These calculated values have been blurred a little, so none is exact

| compound | case | functional | result |
|---|---|---|---|
| polar orthorhombic HfO2 | Sc on Hf's site next to Zr on Hf's site | approximate HSE06 | ε(0/-1) referenced to the valence band edge 0.26 eV |
| silicon | Ge_Si-F_i pair | approximate HSE06 | ε(+1/-1) − E_V 0.32 eV |